Y5Sb2TeAs2 in Immm, #71 / ML-r²SCAN+rVV10 / root-mean-square Fermi velocity 6.8 ×10⁵ m/s
Ba3LaAu3 in P2_1/m, #11 / ML-r²SCAN / root-mean-square Fermi velocity 2.6 ×10⁵ m/s